A fitted model's guesses for known or invented materials:

[ML-DFT-HSE06] Mg12In3SnHN9 in P21: estimated Eg = 0.0 eV
[ML-r²SCAN+U] Bi2MnO4 in Imm2: estimated Eg = 1.1 eV
[ML-r²SCAN+rVV10 with HSE06 band edges] Sr3LaP3 in R3c, interstitial P (remark: further charges may be stable): acceptor level (0/-) above Ev = 0.8 eV
[ML-DFT-r2SCAN] KBiF4 in P4/mmm, (111) surface, from the bulk band edges: ionization energy = 7.2 eV
[ML-DFT-r2SCAN] Ag2Se6H2O4·2H2O in C2/m: K0 = 21 GPa
[ML-DFT-r2SCAN] In2P2O7 in P2_1/c, No. 14: estimated Eg = 4.0 eV
[ML-r²SCAN with HSE06 band edges] GaN(000-1) contacted by Ta3Sn (remark: this method failed a lab check): n-type Schottky barrier height = 0.9 eV
[ML-r²SCAN+rVV10 with HSE06 band edges] Co(0001) deposited on thortveitite-type Y2Si2O7(110): n-type Schottky barrier height = 2.5 eV
[ML-r²SCAN+rVV10 with HSE06 band edges] ML ZrSe2 in contact with Sb(01-12) (remark: this method failed a lab check): n-type Schottky barrier height = 0.2 eV
[ML-DFT-PBEsol] AlRhTa in P-62m, No. 189: intrinsic resistivity at 300 K = 82 μΩ·cm
[ML-DFT-r2SCAN] Bi3Te2 in Cmcm, No. 63, (130)-oriented surface: electron work function = 4.2 eV
[ML-DFT-r2SCAN] Hf3N in P6322, (11-20) surface: ΔE_F* (r2SCAN) = -3.2 eV